Properties predicted by machine learning

| crystal | functional | remark | E$_{v}$(InAs) - E$_{v}$(InAs$_{0.4375}$P$_{0.375}$Sb$_{0.1875}$) [eV] |
|---|---|---|---|
| InAs/InAs$_{0.4375}$P$_{0.375}$Sb$_{0.1875}$ heterostructure on a (110) CdSe$_{0.6875}$Te$_{0.3125}$ substrate | ML-HSE06 with spin–orbit coupling | this method failed a lab check | -0.08 |